Properties predicted by machine learning for known or invented materials (not first-principles results)

Calculations on monoclinic intermetallic Sc<sub>4</sub>Ru<sub>3</sub>Pd<sub>2</sub> in C2/m with ML-r2SCAN yield an absorptive part of the interband relative permittivity at 1.25 eV of 30.1.
Calculations on tetragonal YRuRhB<sub>2</sub> (yttrium ruthenium rhodium boride) in I-4m2 with ML-r2SCAN yield an absorptive part of the interband relative permittivity at 1.25 eV of 20.3.